Formula, Symmetry, System, Functional, Remark, Formation energy for E_F in the middle of the band gap [eV]
monoclinic Cs2PbS2, #14, "Pb_i, in the growth that favours it most", ML-r2SCAN with HSE06 band edges, further charges may be stable, 1.55
SrY2CO6, C2/c, "Sb on O's site, in the growth that favours it most", ML-r2SCAN with HSE06 band edges, further charges may be stable, 4.95
orthorhombic AIS, #33, "Mg_In, in the growth that favours it most", ML-r2SCAN with HSE06 band edges, further charges may be stable, 0.50
hexagonal gallium antimonide, #186, "Zn_Ga, in the growth that favours it most", ML-r2SCAN+rVV10 with HSE06 band edges, further charges may be stable, -0.22